According to ML-DFT (r2SCAN), ReAlSi [Cmcm] has a vt of 4.12 km/s.
According to ML-DFT (r2SCAN), ScAu4In [I-4] has a vt of 1.54 km/s.